Surrogate-model predictions

ML-HSE06 gives Ba in place of one Sc atom next to Zr substituting for Sc in C-type Sc2O3 a binding energy with pair and constituents neutral of 4.48 eV.
ML-r2SCAN predicts that interstitial Mo atoms in the +2 charge state in AlAs in F-43m (zinc-blende) has an energy barrier for diffusion (excluding formation) of 1.27 eV.